Machine-learning estimates, not calculations

According to surrogate r2SCAN+rVV10, the hexagonal PdTe(0001)/hexagonal BeO(11-20) interface (remark: this method failed a lab check: work of separation) has a work of separation of 0.37 J/m².
At the surrogate r2SCAN+rVV10 level, the cubic Ir(111)/hexagonal Nb2AlC(0001) interface shows a work of separation of 6.32 J/m².
According to surrogate r2SCAN+rVV10, the α-W(100)/tetragonal Ba3TiS5(001) interface (remark: this method failed a lab check: work of separation) has a work of separation of 1.31 J/m².
According to surrogate r2SCAN+rVV10, Pa-3 PdAs2(110) on Fm-3m Ag(100) has a work of separation of 1.61 J/m².